ML estimates for possibly hypothetical materials (not first-principles results).

Calculations on Cu1 Li1 Se1 in F-43m with ML-HSE06 yield a sub-bandgap reflectance of 0.194.

With ML-r2SCAN and HSE06, we obtain for Au1 Ca1 F4 in I4/mcm a sub-bandgap reflectance of 0.0590.

Calculations on BaAl2SiS6 in P1 with ML-r²SCAN yield a sub-bandgap reflectance of 0.136.

With ML-r²SCAN, we obtain for Cu1 F1 In1 O2 in Ima2 a sub-bandgap reflectance of 0.121.

With ML-r²SCAN, we obtain for B2 S2 Se2 Zn1 in P1 a sub-bandgap reflectance of 0.189.

Calculations on La3AgGeS7 in P63 with ML-r2SCAN and r2SCAN+rVV10 yield a sub-bandgap reflectance of 0.196.

With ML-r2SCAN and r2SCAN+rVV10, we obtain for Ba2OTe in P4/nmm a sub-bandgap reflectance of 0.142.

Calculations on La7 Mo1 O26 Ru3 V2 in P-1 with ML-HSE06 yield a sub-bandgap reflectance of 0.148.

Calculations on Ac1 Al1 O1 Se2 in Aem2 with ML-HSE06 yield a sub-bandgap reflectance of 0.155.

With ML-HSE06, we obtain for F6 Ti1 W1 in R-3m a sub-bandgap reflectance of 0.0540.

With ML-HSE06, we obtain for In1 S4 Sb1 in P2/m a sub-bandgap reflectance of 0.204.

Calculations on Ni1 Sn1 W1 in F-43m with ML-HSE06 yield a sub-bandgap reflectance of 0.444.

Calculations on Cr1 La1 O6 Te1 in P-31c with ML-r²SCAN yield a sub-bandgap reflectance of 0.112.

With ML-r²SCAN, we obtain for Ag3 O4 Pa1 in R3c a sub-bandgap reflectance of 0.173.

With ML-r²SCAN, we obtain for NVO4 in Cmcm a sub-bandgap reflectance of 0.125.

Calculations on O8 S1 Te3 in Pnnm with ML-HSE06 yield a sub-bandgap reflectance of 0.110.

Calculations on As1 Cd1 O6 Sb1 in P-31c with ML-HSE06 yield a sub-bandgap reflectance of 0.098.

Calculations on As3 Nb2 O24 Sn2 V3 in R3c with ML-HSE06 yield a sub-bandgap reflectance of 0.088.

With ML-HSE06, we obtain for In16 Ra4 S21 Se7 in Cmcm a sub-bandgap reflectance of 0.163.

With ML-r²SCAN, we obtain for As1 F1 O4 Sn1 in Pnma a sub-bandgap reflectance of 0.070.

With ML-r2SCAN+U and HSE06, we obtain for Ag2 Co1 O2 in P21/c a sub-bandgap reflectance of 0.179.

With ML-HSE06, we obtain for CaTiCdO5 in C2/c a sub-bandgap reflectance of 0.090.

With ML-r²SCAN, we obtain for Mg1 O4 Sc2 in Cmcm a sub-bandgap reflectance of 0.115.

With ML-HSE06, we obtain for O3 Th1 in P21/m a sub-bandgap reflectance of 0.103.

With ML-r2SCAN+U and HSE06, we obtain for F18 Ni7 Sr2 in P-1 a sub-bandgap reflectance of 0.0459.

Calculations on P4 Sc1 in P-1 with ML-r²SCAN yield a sub-bandgap reflectance of 0.318.

Calculations on BaGa2SnS6 in P1 with ML-r²SCAN yield a sub-bandgap reflectance of 0.156.

With ML-HSE06, we obtain for B3 Gd1 O10 Sr4 in Cm a sub-bandgap reflectance of 0.0680.

Calculations on Ba1 N12 Si3 Sr2 W3 in Fdd2 with ML-r²SCAN yield a sub-bandgap reflectance of 0.143.

With ML-HSE06, we obtain for Zn8MoTe7O32 in C2 a sub-bandgap reflectance of 0.113.

Calculations on As1 Cu1 Fe1 O5 in Pnma with ML-r2SCAN+U and HSE06 yield a sub-bandgap reflectance of 0.110.

Calculations on Co1 Mn2 O8 in P-3 with ML-HSE06 yield a sub-bandgap reflectance of 0.148.